Surrogate-model predictions

Q: What does surrogate r2SCAN+rVV10 give for bcc W(100) on TiSi$_{2}$(001) [Cmcm]?
A: The W$_{sep}$ is 4.69 J/m^2.

Task: estimate the surrogate r2SCAN+rVV10 result for cubic TiC(100) on hexagonal C(0001).
Answer: W$_{sep}$ 0.41 J/m^2

Q: What does surrogate r2SCAN+rVV10 give for cubic SiGe(110) on tetragonal AlGaAs$_{2}$(112) [zincblende (110)]?
A: The W$_{sep}$ is 2.33 J/m^2.

Q: What does surrogate r2SCAN+rVV10 give for Fm-3m Rh(110) on Fdd2 Sr3As4(010) (remark: this method failed a lab check: work of separation)?
A: The W$_{sep}$ is 2.68 J/m^2.

Task: estimate the surrogate r2SCAN+rVV10 result for hexagonal Mg(0001) on trigonal Ge$_{2}$As$_{2}$Te$_{5}$(0001) (remark: this method failed a lab check: work of separation).
Answer: W$_{sep}$ 0.77 J/m^2

Q: What does surrogate r2SCAN+rVV10 give for Ca(111) on top of baddeleyite-structured ZrO$_{2}$(111) (remark: this method failed a lab check: a work of adhesion's change between two substrates)?
A: The W$_{sep}$ is 1.44 J/m^2.

Q: What does surrogate r2SCAN+rVV10 give for hexagonal Mo$_{2}$GaC(0001) on orthorhombic W$_{2}$C(010)?
A: The W$_{sep}$ is 5.55 J/m^2.

Q: What does surrogate r2SCAN+rVV10 give for cubic SrHg(110) on cubic LaRu$_{2}$(100)?
A: The W$_{sep}$ is 1.89 J/m^2.

Q: What does surrogate r2SCAN+rVV10 give for tetragonal MnIr(112) on hexagonal Mo$_{2}$GaC(10$\bar{1}$0)?
A: The W$_{sep}$ is 3 J/m^2.

Task: estimate the surrogate r2SCAN+rVV10 result for cubic Co$_{2}$MnSi(110) on cubic Pd$_{3}$Sn(110).
Answer: W$_{sep}$ 3.71 J/m^2

Task: estimate the surrogate r2SCAN+rVV10 result for Fm-3m Ag(100) on Fm-3m Al(110).
Answer: W$_{sep}$ 1.86 J/m^2

Task: estimate the surrogate r2SCAN+rVV10 result for Ni(111) on top of RuB$_{2}$(210) (remark: this method has passed no lab check, and failed one on pairs that react).
Answer: W$_{sep}$ 4.03 J/m^2

Task: estimate the surrogate r2SCAN+rVV10 result for marcasite-type NiSb$_{2}$(101) on cubic Mg$_{2}$Sn(110) (remark: this method failed a lab check: work of separation).
Answer: W$_{sep}$ 1.07 J/m^2

Q: What does surrogate r2SCAN+rVV10 give for rhombohedral Ti$_{5}$Al$_{2}$C$_{3}$(0001) on spinel ZnRh$_{2}$O$_{4}$(111) (remark: this method failed a lab check: work of separation)?
A: The W$_{sep}$ is 4 J/m^2.

Q: What does surrogate r2SCAN+rVV10 give for cubic NiAl(110) on tetragonal NbAs(001)?
A: The W$_{sep}$ is 3.89 J/m^2.

Task: estimate the surrogate r2SCAN+rVV10 result for tetragonal MoO$_{2}$(101) on orthorhombic CaNb$_{2}$O$_{4}$(010) (remark: this method failed a lab check: work of separation).
Answer: W$_{sep}$ 1.92 J/m^2

Task: estimate the surrogate r2SCAN+rVV10 result for Pd(001) on top of Nb$_{2}$C(0001) (remark: this method has passed no lab check, and failed one on pairs that react).
Answer: W$_{sep}$ 5.61 J/m^2

Task: estimate the surrogate r2SCAN+rVV10 result for cubic Co$_{2}$MnGa(110) on cubic BaSnO$_{3}$(110) (remark: this method failed a lab check: work of separation).
Answer: W$_{sep}$ 2.3 J/m^2

Q: What does surrogate r2SCAN+rVV10 give for tetragonal MoSi$_{2}$(110) on tetragonal La$_{2}$O$_{2}$Te(103) (remark: this method failed a lab check: work of separation)?
A: The W$_{sep}$ is 1.35 J/m^2.

Q: What does surrogate r2SCAN+rVV10 give for orthorhombic Pd$_{3}$Te$_{2}$(021) on hexagonal Ti(0001)?
A: The W$_{sep}$ is 3.76 J/m^2.

Q: What does surrogate r2SCAN+rVV10 give for Pna21 ZnCl2(100) on Immm Rb2PtS2(011)?
A: The W$_{sep}$ is 0.75 J/m^2.

Q: What does surrogate r2SCAN+rVV10 give for hexagonal LiO(0001) on tetragonal CuInS$_{2}$(101)?
A: The W$_{sep}$ is 0.47 J/m^2.

Q: What does surrogate r2SCAN+rVV10 give for fcc Pb(100) on orthorhombic CaZrO$_{3}$(010) (remark: this method failed a lab check: work of separation)?
A: The W$_{sep}$ is 0.55 J/m^2.

Q: What does surrogate r2SCAN+rVV10 give for L21 Co$_{2}$FeAl(110) on tetragonal WSi$_{2}$(110)?
A: The W$_{sep}$ is 4.25 J/m^2.